Wherever a method is named below, the value is a machine-learned estimate of what it would give, not a calculation or measurement. Some random noise has been added.

Next is a layer of Ru (0001) on a substrate of TaN (10-10) (tungsten carbide type) with Si at an areal density of 7.1 nm^-2 sandwiched between them (remark: not checked against measurements), where surrogate r2SCAN meta-GGA puts the separation energy per unit area (after relaxation, impurity kept on the side that minimizes the energy) at 1.7 J/m^2.
In surrogate r2SCAN+rVV10, the impurity-modified work of separation associated with the Ir (111)/orthorhombic perovskite-type CaSnO3 (001) junction incorporating 12.3 Cl atoms per square nanometre (remark: this method failed a lab check: a work of adhesion's change between two substrates) is about 0.91 J/m^2.
The surrogate r2SCAN meta-GGA data give the work of adhesion (energy per area to part the interface into relaxed surfaces, leaving the impurity where the energy is lower) for fluorite-type SrF2 (110) coated with Pt (111), with S at 9.9 atoms per nm² at the boundary (remark: not checked against measurements) as 0.18 J/m^2.
In this work, the relaxed separation energy per unit area for Os (0001) on β-YF3-type YF3 (001) with 1.3e15 atoms/cm² of S trapped beneath the film (remark: not checked against measurements) at the surrogate r2SCAN meta-GGA level is 0.29 J/m^2.
In this work, the work of separation (relaxed separated slabs minus the joined interface, per unit area, with the impurity on its preferred side) for the Cr (110)/orthorhombic perovskite-type NaTaO3 (001) stack with a sheet density of 4.7e14 N atoms per cm² between the layers (remark: not checked against measurements) at the surrogate r2SCAN meta-GGA level is 1.38 J/m^2.
Estimated film-substrate work of separation (including relaxation, with the impurity remaining on the surface where it is more stable) for the In (101)/HfO2 (-111) (baddeleyite type) boundary decorated with Zr at a coverage of 1.08 ML (remark: not checked against measurements) (surrogate r2SCAN meta-GGA): 1.8 J/m^2.
Surrogate r2SCAN+rVV10 film-substrate work of separation (including relaxation, with the impurity remaining on the surface where it is more stable) for HfO2 (100) (polar orthorhombic hafnia type) covered first with a sheet density of 1.2e15 F atoms per cm² and then with Mo (110) (remark: this method failed a lab check: a work of adhesion's change between two substrates): about 1.4 J/m^2.
Surrogate r2SCAN+rVV10 | a film of V (110) on orthorhombic perovskite-type LaInO3 (100) with 8.5 B atoms per square nanometre at the interface (remark: this method failed a lab check: a work of adhesion's change between two substrates) | relaxed film-substrate work of separation | about 2.6 J/m^2
With surrogate r2SCAN+rVV10, the separation energy per unit area (after relaxation, impurity kept on the side that minimizes the energy) for an overlayer of Au (001) on rock salt-type MgO (001) with 6.3 S atoms per square nanometre at the buried interface (remark: this method failed a lab check: a work of adhesion's change between two substrates) is 0.70 J/m^2.
System: the Ag (111)/spinel-type MgAl2O4 (001) boundary decorated with 7.7 H atoms per square nanometre (remark: not checked against measurements); functional: surrogate r2SCAN meta-GGA; relaxed work of adhesion: 0.16 J/m^2.
Density functional theory with surrogate r2SCAN meta-GGA puts the relaxed work of separation for the Ir (111)-on-B-terminated aluminium diboride-type TiB2 (0001) interface carrying 0.44 ML of H (remark: not checked against measurements) at about 1.8 J/m^2.
